Surrogate-model predictions

InGaZnO4 in P2/m, no. 10, Al atom occupying a Ga lattice site adjacent to interstitial Ga, an ordered alloy | estimated HSE | binding energy Eb ((Al_Ga–Ga_i)^+3 formed from Al_Ga^0 + Ga_i^+3, isolated defects minus complex): 0.36 eV
4H-SiC in P6_3mc, no. 186, N atom occupying a C lattice site adjacent to a Sr atom occupying a C lattice site | surrogate HSE | binding energy Eb (Fermi energy at mid-gap, isolated defects minus complex): 0.93 eV
CdTe in F-43m, no. 216, Sb diffusing interstitially, zinc-blende, charge state +1 | estimated r²SCAN | migration barrier: 0.55 eV
GaP in F-43m, S migration by the interstitial mechanism, zinc-blende, charge 0 | surrogate HSE | migration barrier: 1.07 eV
alpha-quartz SiO2 in P3_221, no. 154, As atom occupying a Si lattice site adjacent to interstitial Cu | ML-predicted HSE | binding energy Eb (neutral pair from neutral constituents, isolated defects minus complex): 4.34 eV
wurtzite GaN, In atom occupying a Ga lattice site adjacent to the Ga vacancy | surrogate HSE | binding energy Eb ((In_Ga–V_Ga)^-1 formed from In_Ga^0 + V_Ga^-1, isolated defects minus complex): 0.14 eV
wurtzite ZnO, F atom occupying an O lattice site adjacent to a Si atom occupying a Zn lattice site | ML-HSE | binding energy Eb ((F_O–Si_Zn)^+3 formed from F_O^+1 + Si_Zn^+2, isolated defects minus complex): -1.35 eV
In2O3 in Ia-3, Sb migration by the interstitial mechanism, bixbyite, charge -1 | ML-r²SCAN | migration barrier: 1.46 eV
tetragonal rutile SnO2, S atom occupying an O lattice site adjacent to interstitial Be | surrogate HSE | binding energy Eb (neutral pair from neutral constituents, isolated defects minus complex): 0.13 eV
MoS2 in P6_3/mmc, no. 194, Ba diffusing interstitially, bulk 2H, charge state +2 | estimated HSE | migration barrier: 1.46 eV
AlAs in F-43m, no. 216, Ru diffusing interstitially, zinc-blende, charge state +2 | estimated r²SCAN | migration barrier: 1.47 eV
HfO2 in Pca21, Mo on Hf's site next to Ta on Hf's site | ML-HSE | binding energy Eb (neutral pair from neutral constituents, isolated defects minus complex): 0.47 eV
BN in F-43m, no. 216, K diffusing interstitially, zinc-blende, charge state +1 | surrogate HSE | migration barrier: 1.71 eV
alpha-Ge, substitutional K atom adjacent to interstitial Be | ML-estimated HSE (remark: shallow levels aren't counted) | (+1/0) charge transition level above the VBM: 0.22 eV
ZrO2 in P4_2/nmc, no. 137, Be diffusing interstitially, tetragonal, charge state +2 | ML-estimated r²SCAN | migration barrier: 1.22 eV
zinc blende ZnTe, Si atom occupying a Zn lattice site adjacent to the Te vacancy | estimated HSE (remark: shallow levels aren't counted) | (0/−1) charge transition level below the CBM: 0.13 eV